Crystal & Space group & System & Method & Remark & Result \\
\hline
amorphous Si83Mg17 oxynitride with 20% N & - & - & ML-r2SCAN & a learned potential made the glass & low-frequency dielectric constant 5.76 \\
orthorhombic Mn$_{3}$LaBa$_{2}$O$_{7}$ & Pmmm & - & ML-r2SCAN & - & formation energy from the elements -2.67 eV/atom \\
P$\bar{4}$3n Ag$_{3}$PO$_{4}$(110) on top of P6$_{3}$/mmc WSe$_{2}$(0001) & - & - & ML-r²SCAN+rVV10 with HSE06 band edges & - & VBO (Ag$_{3}$PO$_{4}$ − WSe$_{2}$) -0.40 eV \\
Mg-terminated KMgF$_{3}$(001)/Ru(0001) interface & - & - & ML-r²SCAN+rVV10 with HSE06 band edges & - & barrier height Φ$_{Bn}$ 4.68 eV \\
orthorhombic NbAg$_{2}$RbSe$_{4}$ & Ama2 & - & ML-r²SCAN and r²SCAN+rVV10 & - & optical permittivity ε$_{opt}$ 5.30 \\
BaLaNb2O3As3 & P1 & - & ML-HSE06 & without LO-TO splitting & maximum zone-center phonon frequency (no LO-TO splitting) 681 1/cm \\
tetragonal Ge$_{4}$RuRh$_{7}$ & P4/nbm & - & ML-r2SCAN & - & rigidity modulus 83 GPa \\
LiCrTa2O7 & P21 & - & ML-r²SCAN+U & - & electron effective mass 2.19 m0 \\
tetragonal CuCoGa$_{8}$V & I4/mmm & - & ML-r2SCAN & - & formation energy from the elements -0.12 eV/atom \\
Pm$\bar{3}$m KZnF$_{3}$(110) grown on Fm$\bar{3}$m CaSe(100) & - & - & ML-r²SCAN+rVV10 & this method failed a lab check & separation work 0.67 J/m^2 \\
I$\bar{4}$ Cu$_{2}$ZnGeTe$_{4}$(001) grown on P2$_{1}$/c Sr$_{2}$B$_{2}$O$_{5}$(001), lattice match 2 & - & - & ML-r²SCAN+rVV10 & this method failed a lab check & separation work 0.70 J/m^2 \\
P4$_{2}$/mnm TaO$_{2}$(100)/R$\bar{3}$m B$_{6}$P(0001) interface & - & - & ML-r²SCAN+rVV10 with HSE06 band edges & this method failed a lab check & barrier height Φ$_{Bn}$ 1.17 eV \\
Cd0.4375Mg0.5625S/Zn0.375Cd0.625S0.9375Se0.0625 on GaAs(001) & - & - & ML-HSE06 with spin–orbit coupling & this method failed a lab check & CBO (Zn$_{0.375}$Cd$_{0.625}$S$_{0.9375}$Se$_{0.0625}$ − Cd$_{0.4375}$Mg$_{0.5625}$S) -0.41 eV \\
1L-GaTe on an Ag(100) electrode & - & - & ML-r²SCAN+rVV10 & - & unrelaxed interfacial cleavage energy 0.63 J/m^2 \\
Ni$_{4}$B$_{3}$/CdTe(110) interface & - & - & ML-r²SCAN with HSE06 band edges & this method failed a lab check & barrier height Φ$_{Bn}$ 0.05 eV \\
Fe$_{2}$As/InAs(100) interface & - & - & ML-r2SCAN & - & interface energy 1.51 J/m^2 \\
trigonal Sn$_{5}$Ca$_{2}$Ba$_{7}$O$_{19}$ & P3m1 & substitutional carbon on the oxygen site & ML-HSE06 & further charges may be stable & trap level E$_{t}$ − E$_{v}$ (0/+) 2.86 eV \\
monoclinic C$_{16}$H$_{16}$N$_{6}$O$_{8}$ & C2 & (201) facet & ML-r2SCAN & - & VBM depth below vacuum 6.00 eV \\
Tl(0001) on Pd2Si(0001) (Fe2P structure) & - & - & ML-r²SCAN+rVV10 & this method failed a lab check & ideal work of separation (W$_{sep}$) 1.68 J/m^2 \\
rhombohedral Pm$_{15}$BiCa$_{8}$O$_{32}$ & R$\bar{3}$m & - & ML-r²SCANh & 4f levels left out & estimated electronic band gap 3.87 eV \\
SrZrGeO5 & C2/c & neutral Ge vacancy, Ge-rich & ML-r²SCAN+rVV10 & - & E$_{f}$ 9.76 eV \\
rhombohedral Tc$_{7}$V$_{3}$AlNb$_{3}$ & R32 & - & ML-r2SCAN & - & formation energy from the elements -0.41 eV/atom \\
trigonal Ru$_{3}$Ti$_{9}$TaLu$_{6}$ & P$\bar{3}$m1 & - & ML-r2SCAN & - & ρ(300 K) 147 micro-ohm cm \\
Bi & R-3m & dilute Sb solute & ML-r²SCAN+rVV10 & - & enthalpy of dissolution of the solute from its elemental form 0.09 eV \\
NaBi(CO3)2 & R-3 & - & ML-r2SCAN & - & hole eff. mass 4.6 m0 \\
RuIr3S6 & P-1 & temperature: 300 & ML-r2SCAN & - & average LTC at room temperature excluding isotope scattering, from r2SCAN Boltzmann transport calculations 27.2 W/mK \\
orthorhombic Ga$_{2}$NbZr$_{3}$ & Cmcm & (041) facet & ML-r2SCAN & - & surface formation energy 1.96 J/m^2 \\
Hf$_{0.94}$La$_{0.06}$O$_{1.97}$ glass & - & - & ML-r²SCAN with HSE06's shift & a learned potential made the glass; this method failed a lab check & estimated Tauc band gap 5.49 eV \\
cubic Zn$_{3}$BeS$_{4}$ & P$\bar{4}$3m & - & ML-r²SCAN+rVV10, without spin-orbit coupling, over all directions & - & electron effective mass 0.244 m0 \\
I4/m Ga$_{2}$Te$_{5}$(101) on top of Fm$\bar{3}$m Rb$_{2}$O(111) & - & - & ML-r²SCAN+rVV10 with HSE06 band edges & - & VBO (Ga$_{2}$Te$_{5}$ − Rb$_{2}$O) -0.62 eV \\
orthorhombic Nb$_{3}$GeC & Cmcm & (130) facet & ML-r2SCAN & - & E$_{ads}$(H) from r2SCAN -1.11 eV \\
Mo3Pt8WO28 & P21/c & - & ML-HSE06 & - & optical permittivity ε$_{opt}$ 7.44 \\